Estimates, from a fitted model

For each compound: ML-estimated average volume per atom [Å³]; ML-estimated bulk modulus [GPa]
La₅(GeSb)₂: 31 58
K2.25Rb0.75CuSe2: 34 19
Cs₂ZnCd₂Cl₈: 30 18
Ca₂TeO₃F₂: 14.8 60
LiCaIn₃N₄: 13.7 120
CsDyMgSe3: 31 26
Li3Nd2GaWO9: 11.4 120
PrNdI4Cl3: 34 26
B2PtTi (Fm-3m): 10.3 260
TlZn₃As₂F₃: 17.5 55
orthorhombic Nb₁₁Eu₂Se₈ (Pnnm, #58): 20 110
hexagonal ZrGe₆Mo₆ (P6/mmm, #191): 15.5 190
La4I2O5: 22 48
CdP₂PbO₇: 13.2 63
K₁₂Ca₂Mg₃As₆S₂₆: 26 23
Rb₄CrAs₈I₂O₁₆: 19.6 26
Fe₂SO₂: 13.0 90
Nd₄Y₆Ta₃Co₃O₂₇: 12.4 170
GePd₃: 14.4 180
Ba₄LiTa₃S₁₂: 24 56
KFeSnSe4: 29 18
As₀.₂₅P₀.₇₅I₃: 40 10
tetragonal Ce₀.₇Sm₀.₃Co₂Ge₂ (I4/mmm, #139): 16.6 110
HAg₃(IrO₃)₂: 12.3 120